As0.47Bi0.3Te0.23 glass | ML-DFT-r2SCAN (remark: a learned potential made the glass) | static relative permittivity: 32
Cu6AuGe (P-6m2) | ML-DFT-PBEsol | rigidity modulus: 48 GPa
Bi1 O5 Te2 (Cc) | ML-r2SCAN+U | hole eff. mass: 3.0 m_0
Pb(111) on Si-ended Mo3Si(110) (A15 structure) | ML-r2SCAN+rVV10 (remark: this method failed a lab check) | interface separation energy: 1.4 J/m2
InAs0.875Sb0.125/In0.375Al0.625As0.5Sb0.5, strained to AlSb (001) | ML-HSE06 + SOC (remark: this method failed a lab check) | conduction-band edge of the second layer above that of the first layer: 1.0 eV
NaNpW2O8 (I-4), Np migration by the vacancy mechanism, charge: 3, path: the easiest | ML-r2SCAN on a learned potential's paths | migration barrier: 2.7 eV
Dy1 Rb1 Te2 (R-3m), (10-14) facet | ML-r2SCAN+rVV10 | surface energy per unit area: 0.4 J/m2
I41/amd TiO2(112) on P-31m InSiTe3(0001) | ML-r2SCAN+rVV10 with HSE06 band edges | valence-band edge of the film above that of the substrate: -3.0 eV